Estimates for ideal, clean interfaces

Crystal & Functional & Remark & Work of separation [J/m²] \\
\hline
orthorhombic perovskite-structured LaScO$_{3}$(010)–Sc(0001) interface & estimated r²SCAN+rVV10 & this method failed a lab check: a work of adhesion's change between two substrates & 2.14 \\
YB$_{4}$(100) (P4/mbm) grown on Zr$_{5}$Si$_{3}$(0001) (P6$_{3}$/mcm) & estimated r²SCAN+rVV10 & - & 3.85 \\
Tc(10-11) (P6$_{3}$/mmc) grown on NiSi(111) (Pnma) & estimated r²SCAN+rVV10 & - & 4.99 \\
ZrTe(10-11) (P-6m2) grown on CaAg(001) (Cmcm) & estimated r²SCAN+rVV10 & - & 1.51 \\
Ti$_{2}$O(01-11) (P-3m1) grown on PrSF(001) (P4/nmm) & estimated r²SCAN+rVV10 & this method failed a lab check: work of separation & 1.72 \\
AlB$_{2}$(0001) (P6/mmm) grown on Ru$_{2}$B$_{3}$(10-11) (P6$_{3}$/mmc) & estimated r²SCAN+rVV10 & - & 4.04 \\
Cmcm YSi(001) on F-43m ZnSe(111)A & estimated r²SCAN+rVV10 & this method failed a lab check: work of separation & 1.25 \\
Ti-ended orthorhombic perovskite-structured CaTiO$_{3}$(010)–Au(001) interface & estimated r²SCAN+rVV10 & this method failed a lab check: a work of adhesion's change between two substrates & 0.86 \\
Pm-3n V3Ge(110) on Fd-3m HfW2(111) & estimated r²SCAN+rVV10 & - & 5.79 \\
Co(110) (Fm-3m) grown on ScSb(100) (Fm-3m) & estimated r²SCAN+rVV10 & - & 2.22 \\
scheelite-structured BaWO$_{4}$(001)–V(110) interface & estimated r²SCAN+rVV10 & this method failed a lab check: a work of adhesion's change between two substrates & 1.71 \\
P42/mnm V8N(110) on P4/mmm SrNb4O6(001) & estimated r²SCAN+rVV10 & - & 3 \\
HfSi$_{2}$(010) (Cmcm) grown on LuNbO$_{4}$(010) (C2/c) & estimated r²SCAN+rVV10 & this method failed a lab check: work of separation & 1.98 \\
Er(10-11) (P6$_{3}$/mmc) grown on BaHI(001) (P4/nmm) & estimated r²SCAN+rVV10 & this method failed a lab check: work of separation & 0.6 \\
Er(10-10) (P6$_{3}$/mmc) grown on TaAs(103) (I4$_{1}$md) & estimated r²SCAN+rVV10 & - & 2.91 \\
ZrO$_{2}$(−111) (baddeleyite type)–Zr(0001) interface & estimated r²SCAN+rVV10 & this method failed a lab check: a work of adhesion's change between two substrates & 2.38 \\
NbIr(110) (P4/mmm) grown on CuPN$_{2}$(101) (I-42d) & estimated r²SCAN+rVV10 & this method failed a lab check: work of separation & 3.96 \\
Im-3m Nb(110) on Pnma CaH2(100) & estimated r²SCAN+rVV10 & this method failed a lab check: work of separation & 1.82 \\
Ca(110) (Fm-3m) grown on NbGe$_{2}$(10-10) (P6$_{2}$22) & estimated r²SCAN+rVV10 & - & 2.35 \\
SrWO$_{4}$(001) (I4$_{1}$/a) grown on Ba$_{2}$HfS$_{4}$(001) (I4/mmm) & estimated r²SCAN+rVV10 & - & 0.51 \\
MoS$_{2}$(0001) (P6$_{3}$/mmc) grown on KPrS$_{2}$(0001) (R-3m) & estimated r²SCAN+rVV10 & - & 0.26 \\
F-43m ZnTe(110) on Pnnm RuSb2(010) & estimated r²SCAN+rVV10 & - & 0.97 \\
PtSe$_{2}$(0001) (P-3m1) grown on ThTe(110) (Pm-3m) & estimated r²SCAN+rVV10 & - & 1.35 \\
I4/mcm Nb5Ge3(101) on Pnma NaMgF3(010) & estimated r²SCAN+rVV10 & this method failed a lab check: work of separation & 1.02 \\